Q: What does ML-r²SCAN+rVV10 give for BaAg₂SiSeS₃ (space group P1)?
A: The stiffness coefficient c44 is 19.9 GPa.

Task: estimate the ML-r²SCAN+rVV10 shifted to the HSE06 gap result for MgTlHCl₃ (space group P-1).
Answer: refractive index n (λ = 589 nm) 1.89